Approximate values: calculated results with some random noise added.

In the approximate r2SCAN meta-GGA description of interstitial In diffusion in gallium nitride (q = +3) (remark: In r2SCAN a form with the displaced host atom further from the guest, or the host further rearranged, lies up to 0.3 eV below the lowest compact form), the barrier to migration along the (0 0 1) plane is 0.97 eV.
For the Zr–vacancy pair moving on the W sublattice in tungsten, the migration barrier in all three dimensions at the approximate r2SCAN meta-GGA level of theory is 2.1 eV.
System: the O–vacancy pair moving on the C sublattice in 4H-silicon carbide (q = +2); functional: approximate HSE06 hybrid DFT; barrier to migration along the (0 0 1) plane: 4.3 eV.
Q: What is the approximate HSE06 hybrid DFT barrier to migration along the (0 0 1) plane for interstitial In diffusion in tetragonal tin monoxide (q = +1)? A: 0.8 eV.
We consider the Pt–vacancy pair moving on the Co sublattice in hcp cobalt, for which the approximate r2SCAN meta-GGA migration barrier in all three dimensions is 0.42 eV.
Here the ΔEm ([0 0 1] direction) for interstitial C diffusion in orthorhombic yttrium fluoride (q = -2, unpaired electrons: 2) is given by approximate r2SCAN meta-GGA as about 1.0 eV.
Using approximate r2SCAN meta-GGA, we find that the ΔEm ([1 0 0] direction) for C migration by the vacancy mechanism in ZrSiO4 (I41/amd, zircon-type, on O's site, paired with a vacancy of O, charge 0) (remark: In r2SCAN a form with the empty site further from the guest, or the host further rearranged, lies up to 0.8 eV below the lowest compact form) is about 1.8 eV.
The value we adopt for the approximate r2SCAN meta-GGA migration barrier in all three dimensions of interstitial Zn diffusion in aluminum arsenide (q = +2) is 1.18 eV.
